Estimates, from a fitted model

# ML-estimated Debye temperature [kelvins]; ML-estimated formation enthalpy [eV/atom]; ML-estimated highest optical mode frequency [wavenumbers]
P-6 Ca5.6Ni8.4P7 is 417, -0.93, 374
Zr$_2$Ni$_{0.82}$Fe$_{0.18}$ intermetallic is 224, -0.34, 216
H$_6$KN$_3$Sr is 334, -0.49, 3393
B$_2$GeMnO$_6$ is 663, -2.37, 1255
B7P2H9N2 is 324, -0.28, 2988
BaFNiP is 292, -2.06, 356
CeTiNb is 186, -0.04, 244
titanium iron chromium oxide Ti$_{0.885}$Fe$_{0.0056}$Cr$_{0.1064}$O$_{0.0018}$ is 343, -0.01, 299
FeMn$_2$Se$_4$ is 235, -0.59, 254
NiS$_{1.7}$Se$_{0.3}$ is 387, -0.42, 461
MgSi2 is 462, -0.03, 412
Nd3Ag2C is 193, -0.34, 342
barium strontium silicide Ba$_{0.34}$Sr$_{0.66}$Si$_3$ is 380, -0.34, 422
europium iron cobalt arsenide EuFe$_{1.55}$Co$_{0.45}$As$_2$ is 252, -0.68, 273
Mn$_{2.2}$Sn$_{1.8}$ intermetallic is 305, -0.08, 239
Pr1.6Ce6.4Ni18P11 is 359, -0.99, 367